Estimates from a network trained on simulations for possibly hypothetical materials (not first-principles results):

monoclinic GaPdZnO4 (C2/m, #12), neutral point defect V_{O}, O-rich limit
functional: ML-DFT-r2SCAN
formation energy: 2.4 eV